Approximate values from a learned model for known or invented materials (not simulated directly)

ML-r²SCAN+rVV10 with HSE06 band edges run on Fm-3m AgBr(100)/P42/mnm SnO2(101) heterointerface finished: valence band step from SnO2 to AgBr = 2.05 eV
ML-r²SCAN+rVV10 with HSE06 band edges run on Fm-3m CaS(100)/R-3m RbLuO2(10-14) heterointerface finished: valence band step from RbLuO2 to CaS = 0.81 eV
ML-r²SCAN+rVV10 with HSE06 band edges run on P-3m1 CaMg2Sb2(10-11) on F-43m TiCoSb(110) finished: valence band step from TiCoSb to CaMg2Sb2 = 0.02 eV
ML-r²SCAN+rVV10 with HSE06 band edges run on Fm-3m SrO(100)/P2/c Lu2WO6(001) heterointerface finished: valence band step from Lu2WO6 to SrO = 0.67 eV
ML-r²SCAN+rVV10 with HSE06 band edges run on Ia-3 Lu2O3(100) on F-43m Li2AgSb(100) finished: valence band step from Li2AgSb to Lu2O3 = -4.56 eV
ML-r²SCAN+rVV10 with HSE06 band edges run on Fm-3m BaF2(111)/R-3c FeBO3(10-14) heterointerface finished: valence band step from FeBO3 to BaF2 = -1.83 eV
ML-r²SCAN+rVV10 with HSE06 band edges run on Pna21 ZnCl2(100)/Fm-3m Mg2Ge(110) heterointerface finished: valence band step from Mg2Ge to ZnCl2 = -4.26 eV
ML-r²SCAN+rVV10 with HSE06 band edges run on P42/mnm MgF2(110)/I-4 Cu2ZnSnS4(001) heterointerface finished: valence band step from Cu2ZnSnS4 to MgF2 = -6.08 eV